* Mg2MnWO6 (R3): ML-r²SCAN+U (remark: without LO-TO splitting) maximum zone-center phonon frequency (no LO-TO splitting) 801 cm-1
* amorphous Sb40As23Se19Te18: ML-r²SCAN+rVV10 (remark: a learned potential made the glass) Young's modulus of elasticity 24 GPa
* HgH2Te (C2/m): ML-r²SCAN+rVV10 effective mass of holes 0.5 mₑ
* NaSbO3/Ca0.5Pb0.5Sn0.5Ti0.5O3 on LSAT(001): an ML model of a dielectric-dependent hybrid + SOC (remark: this method failed a lab check) ΔE_v (NaSbO3 relative to Ca0.5Pb0.5Sn0.5Ti0.5O3) -2.0 eV
* Er3Si5 on α-Ga2O3(0001): ML-r2SCAN interfacial energy σ -4.4 J/m2
* ZnCdSe (Zn content 43.75%)/ZnCdSe (Zn content 6.25%) heterojunction, (110) orientation, at the in-plane lattice constant of In0.5Al0.5P: ML-HSE06 + SOC (remark: this method failed a lab check) ΔE_c (Zn0.0625Cd0.9375Se relative to Zn0.4375Cd0.5625Se) -0.2 eV
* Rb2Pd2Sb (R-3m), (0001) facet: ML-RPBE RPBE adsorption energy of S -1.2 eV
* SrY2S4 (Cmcm), N_S defect: ML-r²SCAN+rVV10 with HSE06 band edges (remark: further charges may be stable) (0/−1) acceptor level above the valence band 0.5 eV